Estimates for ideal, clean interfaces

We ran ML-r2SCAN+rVV10 on a film of Fe3Al2Si4(010) on Li2S(111) (remark: this method failed a lab check: work of separation) and found that its interface separation energy is 0.9 J/m2.

We ran ML-r2SCAN+rVV10 on I4/mmm Pt2Si(112) on Fm-3m TbAs(100) and found that its interface separation energy is 1.8 J/m2.